Estimated by a model fitted to DFT

Task: estimate the surrogate r²SCAN+rVV10 result for Pt$_{2}$Ge$_{3}$(201) [Pnma] deposited on MgB$_{2}$(10$\bar{1}$0) [P6/mmm].
Answer: work per unit area to separate the interface into two free surfaces 2.6 J/m²

Q: What does surrogate r²SCAN+rVV10 give for IrGe$_{4}$(10$\bar{1}$1) [P3$_{1}$21] deposited on WB(001) [I4$_{1}$/amd]?
A: The work per unit area to separate the interface into two free surfaces is 2.4 J/m².

Task: estimate the surrogate r²SCAN+rVV10 result for Ag(110) [Fm$\bar{3}$m] deposited on SiS$_{2}$(110) [Ibam] (remark: this method failed a lab check: work of separation).
Answer: work per unit area to separate the interface into two free surfaces 0.4 J/m²

Task: estimate the surrogate r²SCAN+rVV10 result for PtAs$_{2}$(110) [Pa$\bar{3}$] deposited on MgAl$_{2}$O$_{4}$(110) [Fd$\bar{3}$m].
Answer: work per unit area to separate the interface into two free surfaces 1.1 J/m²

Q: What does surrogate r²SCAN+rVV10 give for a film of Pb(001) on corundum-type In$_{2}$O$_{3}$(01$\bar{1}$2) (remark: this method failed a lab check: a work of adhesion's change between two substrates)?
A: The reversible work per unit area to separate the interface into two free surfaces is 0.9 J/m².

Task: estimate the surrogate r²SCAN+rVV10 result for NiSi(001) [Pnma] deposited on RuO$_{2}$(100) [P4$_{2}$/mnm].
Answer: work per unit area to separate the interface into two free surfaces 3 J/m²

Q: What does surrogate r²SCAN+rVV10 give for YMg(111) [Pm$\bar{3}$m] deposited on CdTe(111)A [F$\bar{4}$3m] (remark: this method failed a lab check: work of separation)?
A: The work per unit area to separate the interface into two free surfaces is 1.9 J/m².

Task: estimate the surrogate r²SCAN+rVV10 result for HfO$_{2}$(101) [P4$_{2}$/nmc] deposited on KAuO$_{2}$(011) [Pmmm].
Answer: work per unit area to separate the interface into two free surfaces 1.1 J/m²

Task: estimate the surrogate r²SCAN+rVV10 result for Na(110) [Im$\bar{3}$m] deposited on CuGaTe$_{2}$(110) [I$\bar{4}$2d] (remark: this method failed a lab check: work of separation).
Answer: work per unit area to separate the interface into two free surfaces 1.1 J/m²

Task: estimate the surrogate r²SCAN+rVV10 result for Sb(0001) [R$\bar{3}$m] deposited on Mo$_{2}$N(101) [I4$_{1}$/amd].
Answer: work per unit area to separate the interface into two free surfaces 2.8 J/m²

Task: estimate the surrogate r²SCAN+rVV10 result for Nb$_{5}$Ge$_{3}$(110) [I4/mcm] deposited on PbTe(110) [Fm$\bar{3}$m] (remark: this method failed a lab check: work of separation).
Answer: work per unit area to separate the interface into two free surfaces 2 J/m²

Q: What does surrogate r²SCAN+rVV10 give for TiAl(101) [P4/mmm] deposited on YCu$_{5}$(0001) [P6/mmm]?
A: The work per unit area to separate the interface into two free surfaces is 3.7 J/m².

Task: estimate the surrogate r²SCAN+rVV10 result for Pna21 MgSiN2(100) on P-1 Te3SeO8(001).
Answer: work per unit area to separate the interface into two free surfaces 1.1 J/m²

Q: What does surrogate r²SCAN+rVV10 give for Au(100) [Fm$\bar{3}$m] deposited on Ag$_{3}$Sn(001) [Pmmn]?
A: The work per unit area to separate the interface into two free surfaces is 2.2 J/m².

Q: What does surrogate r²SCAN+rVV10 give for MoO$_{2}$(100) [P4$_{2}$/mnm] deposited on Zr(0001) [P6$_{3}$/mmc]?
A: The work per unit area to separate the interface into two free surfaces is 4 J/m².

Task: estimate the surrogate r²SCAN+rVV10 result for TaB(111) [Cmcm] deposited on Gd$_{2}$BiO$_{2}$(101) [I4/mmm].
Answer: work per unit area to separate the interface into two free surfaces 2 J/m²